Compound	Method	Interfacial energy per unit area (γ_int) [J/m2]
RhSi on β-Ga2O3(100)	ML-r²SCAN	1.16
ZrOs–diamond(001) interface	ML-r²SCAN	3.47
ScIr–GaP(001) interface	ML-r²SCAN	0.53
Ni3B–InAs(110) interface	ML-r²SCAN	1.12